Surrogate-model predictions

C15 LuIr₂(111)/trigonal MgO₂H₂(0001) stack | ML-predicted r2SCAN+rVV10 (remark: this method failed a lab check: work of separation) | work of separation 1.6 J m⁻²